# Machine-learning estimates for possibly hypothetical materials

crystal & symmetry & functional & me* [mₑ] \\
\hline
orthorhombic Na2Tl4CoW2F15 & Pca2_1, No. 29 & ML-r2SCAN+U & 7 \\